crystal, theory, remark, result
"HfS₃(001) [P2₁/m]/CuGaS₂(101) [I4̄2d], coincidence cell 2", ML-r²SCAN+rVV10 with HSE06 band edges, -, valence band discontinuity ΔEv (positive if higher in HfS₃) -1.0 eV
Na₂PtO₂(010) [Immm]/InSe(0001) [P6₃/mmc], ML-r²SCAN+rVV10 with HSE06 band edges, -, valence band discontinuity ΔEv (positive if higher in Na₂PtO₂) 0.5 eV
Mg₂Ge(110) [Fm3̄m]/BaTiO₃(100) [P4mm], ML-r²SCAN+rVV10 with HSE06 band edges, -, valence band discontinuity ΔEv (positive if higher in Mg₂Ge) 3.4 eV
Ia-3d Y3Al5O12(110) on P4/nmm AgLaOS(001), ML-r²SCAN+rVV10 with HSE06 band edges, -, valence band discontinuity ΔEv (positive if higher in Y₃Al₅O₁₂) -2.1 eV
SrF₂(111) [Fm3̄m]/Te₂O₅(001) [P2₁], ML-r²SCAN+rVV10 with HSE06 band edges, -, valence band discontinuity ΔEv (positive if higher in SrF₂) -1.6 eV
MgIn₂S₄(100) [Fd3̄m]/ZnIn₂O₄(111) [Fd3̄m], ML-r²SCAN+rVV10 with HSE06 band edges, -, valence band discontinuity ΔEv (positive if higher in MgIn₂S₄) 0.8 eV
"ZnTiO₃(0001) [R3̄]/MgTiO₃(011̄2) [R3̄], coincidence cell 3", ML-r²SCAN+rVV10 with HSE06 band edges, -, valence band discontinuity ΔEv (positive if higher in ZnTiO₃) 0.0 eV
"Fm-3m LiI(110) on P63/mmc MoSe2(0001), fit 2", ML-r²SCAN+rVV10 with HSE06 band edges, -, valence band discontinuity ΔEv (positive if higher in LiI) -0.9 eV
NaCl(110) [Fm3̄m]/GeSe(001) [Pnma], ML-r²SCAN+rVV10 with HSE06 band edges, -, valence band discontinuity ΔEv (positive if higher in NaCl) -2.9 eV
Sc₂O₃(110) [Ia3̄]/Ga₂O₃(100) [C2/m], ML-r²SCAN+rVV10 with HSE06 band edges, -, valence band discontinuity ΔEv (positive if higher in Sc₂O₃) 0.4 eV
R-3m B6P(01-12) on Pm-3m BaSnO3(100), ML-r²SCAN+rVV10 with HSE06 band edges, -, valence band discontinuity ΔEv (positive if higher in B₆P) 1.9 eV
"P42/mnm MgF2(110) on P-3m1 Pr2O3(0001), fit 3", ML-r²SCAN+rVV10 with HSE06 band edges, 4f levels left out, valence band discontinuity ΔEv (positive if higher in MgF₂) -3.8 eV
ZnSiAs₂(110) [I4̄2d]/GaP(111)B [F4̄3m], ML-r²SCAN+rVV10 with HSE06 band edges, -, valence band discontinuity ΔEv (positive if higher in ZnSiAs₂) 0.3 eV
Na₂S₅(110) [Pnma]/Sr₂TiO₄(001) [I4/mmm], ML-r²SCAN+rVV10 with HSE06 band edges, -, valence band discontinuity ΔEv (positive if higher in Na₂S₅) 0.0 eV
CaBr₂(110) [Pnnm]/SrZrN₂(101̄4) [R3̄m], ML-r²SCAN+rVV10 with HSE06 band edges, -, valence band discontinuity ΔEv (positive if higher in CaBr₂) -3.7 eV
"Ge₄As₂Te₇(0001) [R3̄m]/CsN₃(101) [I4/mcm], coincidence cell 2", ML-r²SCAN+rVV10 with HSE06 band edges, -, valence band discontinuity ΔEv (positive if higher in Ge₄As₂Te₇) 1.7 eV